Estimates from a network trained on simulations.

formula & space group & case & method & remark & result \\
\hline
Hf4ZrRh5 & P4/mmm & - & ML-DFT (r2SCAN) & - & shear modulus 36.2 GPa \\
BSbO$_{4}$ & P3$_{1}$21, #152 & phosphorus dopant on an oxygen site (P$_\text{O}$) & ML-hybrid DFT (HSE06) & further charges may be stable & transition level above valence band (0/-1) 3.50 eV \\